Properties predicted by machine learning for real and hypothetical materials

compound & space group & functional & remark & result \\
\hline
sodium calcium vanadium oxide (Na$_{2}$CaV$_{4}$O$_{12}$) & P4/nbm, No. 125 & ML-r2SCAN meta-GGA & without LO-TO splitting & highest phonon wavenumber at q = 0 (without LO–TO splitting) 999 cm^-1 \\
c-BN(110) covered by Ca$_{2}$In & - & ML-r2SCAN meta-GGA & - & interfacial energy σ 2.77 J/m² \\